Predictions of a model fitted to DFT for known or invented materials (not simulated directly)

Q: What does ML-r2SCAN meta-GGA give for Na$_4$Sn$_2$Si$_3$O$_{12}$ [R$\bar{3}$c, rhombohedral]?
A: The shear modulus of elasticity is 58 GPa.

Task: estimate the ML-HSE06 with spin-orbit coupling where it matters, averaged at 300 K, over all directions result for Cd2STe [I-42d].
Answer: direction-averaged hole mass from HSE06 0.66 m_e